Learned estimates of DFT results:

| Compound | Symmetry | Case | Method | Remark | Result |
|---|---|---|---|---|---|
| (100)-oriented Sr2SnSe4 surface | Ama2, no. 40 | from the bulk band edges | ML-HSE06 | - | E_vac − E_VBM 5.39 eV |
| BaAl2ZrO6 | I4/mmm | (301) surface | ML-r2SCAN | - | surface energy per unit area 1.15 J m-2 |
| Ni10Pd9H2 | Pnnm, no. 58 | - | ML-r2SCAN | - | enthalpy of formation 0.04 eV per atom |
| Al3BF12 | Pnma, no. 62 | - | ML-r2SCAN+U and HSE06 | - | optical permittivity ε_opt 1.86 |
| (10-10)-oriented BaLaSi2Pt2 surface | P3m1, no. 156 | - | ML-r2SCAN | - | electron work function 3.16 eV |
| (11-20)-oriented Re3CN surface | P6_3/mmc, no. 194 | - | ML-r2SCAN | - | electron work function 4.91 eV |
| ScAl3C3 | P63/mmc | - | ML-HSE06 | - | estimated bandgap 0.67 eV |
| C5H3NaN5O2 | Cm, no. 8 | - | ML-r2SCAN+rVV10 | - | CBM effective mass 10.3 m0 |
| amorphous Ta–Mg–O–N (30.1 at.% Ta, 6.2 at.% Mg, 28.7 at.% O and 35.1 at.% N) | - | - | ML-r2SCAN+rVV10 | a learned potential made the glass | formation energy per atom (E_form) -2.07 eV per atom |
| SrIBr | P-3m1, no. 164 | neutral Br vacancy, Br-rich regime | ML-r2SCAN | - | E_f 4.47 eV |
| Li2S(111) [Fm-3m]/SrAgP(0001) [P6_3/mmc] interface | - | - | ML-r2SCAN+rVV10 with HSE06 band edges | - | ΔE_v (Li2S relative to SrAgP) -3.39 eV |
| Pt3Ga2Se2 | Immm, no. 71 | - | ML-r2SCAN | - | bulk elastic modulus 85 GPa |